{"compound": "HfO2/PtW interface, interfacial oxygen 7 nm⁻²", "method": "ML-DFT (r2SCAN)", "remark": "a learned potential made the glass; this method failed a lab check", "effective metal work function [eV]": 5.45}
{"compound": "PdSeS", "space_group": "P21/c", "system": "interstitial H", "method": "an ML model of the study of a defect (r²SCAN+rVV10, against HSE06's band edges)", "remark": "further charges may be stable", "defect formation energy for a midgap Fermi level, minimized over the allowed atomic chemical potentials [eV]": 1.42}
{"compound": "V2Si (112) surface", "space_group": "I4/mcm", "method": "ML-RPBE", "energy of oxygen adsorption with the revised Perdew–Burke–Ernzerhof (RPBE) functional [eV]": -2.33}
{"compound": "Dy2O3(110)/rhombohedral BaTiO3(11-20) stack", "method": "ML-r²SCAN+rVV10 with HSE06 band edges", "remark": "4f levels left out", "valence-band offset (Dy2O3 minus BaTiO3) [eV]": 0.08}
{"compound": "RbSc2B2O2", "space_group": "P-6m2", "method": "ML-DFT (r2SCAN)", "compression modulus [GPa]": 125}
{"compound": "germanium(II) oxide", "space_group": "Pnma", "system": "O vacancy diffusion, ion charge: -2, path: the easiest", "method": "ML-HSE06 on a learned potential's paths", "E_m [eV]": 0.69}
{"compound": "MoSi-terminated W5Si3-structured Mo5Si3(110) covered by Sc(0001)", "method": "ML-r²SCAN+rVV10", "remark": "this method failed a lab check", "ideal work of separation [J m-2]": 3.90}
{"compound": "single-layer Bi2Se3 in contact with VN(100)", "method": "ML-r²SCAN+rVV10", "unrelaxed separation energy per unit area [J m-2]": 0.56}